Neural-network predictions for materials that may not exist (not calculations).

a-SiHfON (28.3 at.% Si, 6.2 at.% Hf, 58.3 at.% O and 7.2 at.% N) by ML-r2SCAN+rVV10 (remark: a learned potential made the glass) -> formation energy -2.8 eV atom⁻¹